Output of a DFT surrogate for known or invented materials (not simulated directly).

Task: estimate the ML-r²SCAN result for monoclinic TiAl2MgTe6 (P2_1).
Answer: E_form -0.68 eV/atom

Q: What does ML-r2SCAN and r2SCAN+rVV10 give for monoclinic CaTl2Te2 (Pm)?
A: The high-frequency relative permittivity is 9.5.

Q: What does ML-r2SCAN+rVV10 give for tetragonal Al4RhEuSi2 (P4/mmm)?
A: The E_form is -0.64 eV/atom.

Task: estimate the ML-r²SCAN result for the dilute limit of Si doping in hexagonal Cu (P6_3/mmc).
Answer: solution energy relative to the elemental solute -0.24 eV

Q: What does ML-HSE06 + SOC give for an Al0.1875Ga0.8125As0.25Sb0.75/In0.5625Ga0.4375As0.8125Sb0.1875 heterostructure on In0.25Al0.75As(001) (remark: this method failed a lab check)?
A: The hole barrier from Al0.1875Ga0.8125As0.25Sb0.75 into In0.5625Ga0.4375As0.8125Sb0.1875 is 0.31 eV.

Q: What does ML-r2SCAN with HSE06's shift give for amorphous Pb31.5La14.8O53.7 (remark: a learned potential made the glass; this method failed a lab check)?
A: The predicted Tauc gap is 2.59 eV.

Task: estimate the ML-r²SCAN result for a (1 1 0) slab of monoclinic Ni4Zn5Al5Ti8 (P2/m).
Answer: work function 4.20 eV

Task: estimate the ML-r2SCAN+rVV10 with HSE06 band edges result for Pm-3m ZrRh3(100) on Fm-3m ScN(100) (remark: this method failed a lab check).
Answer: Schottky barrier Φn 0.13 eV

Q: What does ML-r²SCAN give for Li2PdAl (P-43m)?
A: The predicted energy band gap is 0.00 eV.

Q: What does ML-r2SCAN+rVV10 give for Co(0001) on CaWO4(001) (scheelite structure) (remark: this method failed a lab check)?
A: The interfacial work of separation is 0.76 J m⁻².

Task: estimate the ML-r2SCAN+rVV10 result for the (01-15) surface of K2NaTa4Ti2C6 (R-3m).
Answer: work function 2.91 eV

Q: What does ML-r²SCAN give for tetragonal Cu7Al2PaLa2Se12 (I-42m)?
A: The static relative permittivity is 14.9.